Surrogate-model predictions

We ran ML-predicted r2SCAN+rVV10 on Pd (111) deposited on MgCO₃ (101̄4) (remark: this method failed a lab check: a work of adhesion's change between two substrates) and found that its work of separation is 0.66 J m⁻².

We ran ML-predicted r2SCAN+rVV10 on rhombohedral Ni₃S₂ (101̄1) deposited on orthorhombic HfSi₂ (001) and found that its work of separation is 2.02 J m⁻².

We ran ML-predicted r2SCAN+rVV10 on Pt (001) deposited on MoC (101̄1) (remark: this method has passed no lab check, and failed one on pairs that react) and found that its work of separation is 4.87 J m⁻².

When Be(0001) on NbO(110) (niobium monoxide structure) is calculated with ML-predicted r2SCAN+rVV10 (remark: this method has passed no lab check, and failed one on pairs that react), the work of separation is 2.89 J m⁻².

We ran ML-predicted r2SCAN+rVV10 on R-3c IrF3(10-14) on P-31m CdAs2O6(10-10) and found that its work of separation is 2.07 J m⁻².

We ran ML-predicted r2SCAN+rVV10 on cubic ThTe (110) deposited on cubic K (100) and found that its work of separation is 0.46 J m⁻².

We ran ML-predicted r2SCAN+rVV10 on TiSi₂ (021) [Cmcm] deposited on trigonal SnS₂ (0001) (remark: this method failed a lab check: work of separation) and found that its work of separation is 1.51 J m⁻².

We ran ML-predicted r2SCAN+rVV10 on R-3m NaScO2(0001) on P63mc ZnO(0001)A and found that its work of separation is 1.52 J m⁻².